1. triclinic CuPtF₆ (space group No. 2): ML-r²SCAN+U predicted minimum direct band gap 1.46 eV
2. AmGeSbO6 (space group P312): ML-HSE predicted minimum direct band gap 3.23 eV
3. tetragonal ScTaNbO₆ (space group No. 102): ML-r²SCAN predicted minimum direct band gap 0.48 eV
4. monoclinic Zn₄GaAgTe₃RhSe₄ (space group No. 15): ML-HSE predicted minimum direct band gap 0.89 eV
5. tetragonal Li₂NpPu₂S₆ (space group No. 129): ML-r²SCAN+rVV10 predicted minimum direct band gap 0.31 eV
6. monoclinic Ga₂Ge₄O₁₁ (space group No. 8): ML-HSE predicted minimum direct band gap 4.44 eV
7. rhombohedral NdAl₃(GaS₃)₄ (space group No. 155): ML-HSE (remark: 4f levels left out) predicted minimum direct band gap 3.49 eV
8. monoclinic EuPdF₇ (space group No. 14): ML-r²SCAN predicted minimum direct band gap 0.60 eV